Estimates, from a fitted model

For each compound: ML-estimated band gap E_g [eV]; ML-estimated bulk modulus [GPa]; ML-estimated heat of formation [eV/atom]; ML-estimated melting point T_m [K]
NaNiPO4 [R-3] = 4.5 78 -2.2 1500
Ge0.08Pb0.92Se0.9S0.1 = 0.28 49.6 -0.47 1200
Cs2HgSe1.8S0.2H4O2 = 2.3 16.7 -0.9 640
ReYCa2S6 = 1.2 69 -1.7 1600
CsPbCl1.42Br1.58 [Pnma] = 2.6 17.4 -1.5 770
CsGd9(Cd2Se9)2 = 2.0 53 -1.7 1600
PdCs2Te8 = 0.79 18.0 -0.46 800
Sn3Ir2S3 = 0.74 118 -0.59 1500